Compound  Method  Remark  Result
K0.5Na0.5Ta0.5Nb0.5O3/PbSnO3 heterojunction, coherently strained to (001)-oriented KTaO3  an ML model of a dielectric-dependent hybrid+SOC  this method failed a lab check  conduction-band offset (PbSnO3 minus K0.5Na0.5Ta0.5Nb0.5O3) 0.3 eV
LaGa0.75Sc0.25O3/LaScO3 on BaTi0.25Ge0.75O3(001)  an ML model of a dielectric-dependent hybrid+SOC  this method failed a lab check  conduction-band offset (LaScO3 minus LaGa0.75Sc0.25O3) -0.1 eV
β-AlGaO3/β-Ga2O3 heterojunction, coherently strained to (001)-oriented β-Al0.5In0.5GaO3  an ML model of a dielectric-dependent hybrid+SOC  this method failed a lab check  conduction-band offset (β-Ga2O3 minus β-AlGaO3) -0.9 eV
KNbO3/Ca0.5Pb0.5Zr0.5Hf0.5O3 heterojunction, coherently strained to (001)-oriented Sr0.5Ca0.5Hf0.25Sn0.75O3  an ML model of a dielectric-dependent hybrid+SOC  this method failed a lab check  conduction-band offset (Ca0.5Pb0.5Zr0.5Hf0.5O3 minus KNbO3) 2.5 eV
β-Al1.25In0.25Ga0.5O3/β-(AlxGa1−x)2O3 (x = 0.125) heterojunction, coherently strained to (−201)-oriented β-Al0.5In0.25Ga1.25O3  an ML model of a dielectric-dependent hybrid+SOC  this method failed a lab check  conduction-band offset (β-Al0.25Ga1.75O3 minus β-Al1.25In0.25Ga0.5O3) -0.6 eV
β-(AlxIn1−x)2O3 (x = 0.75)/β-(AlxGa1−x)2O3 (x = 0.625) heterojunction, coherently strained to (010)-oriented β-Ga2O3  an ML model of a dielectric-dependent hybrid+SOC  this method failed a lab check  conduction-band offset (β-Al1.25Ga0.75O3 minus β-Al1.5In0.5O3) 0.5 eV
KNbO3/K0.5Ag0.5Ta0.5Nb0.5O3 heterojunction, coherently strained to (001)-oriented KTaO3  an ML model of a dielectric-dependent hybrid+SOC  this method failed a lab check  conduction-band offset (K0.5Ag0.5Ta0.5Nb0.5O3 minus KNbO3) 0.3 eV
PbSnO3/SrZrxHf1−xO3 (x = 0.75) heterojunction, coherently strained to (001)-oriented Ba0.5Pb0.5TiO3  an ML model of a dielectric-dependent hybrid+SOC  this method failed a lab check  conduction-band offset (SrZr0.75Hf0.25O3 minus PbSnO3) 1.9 eV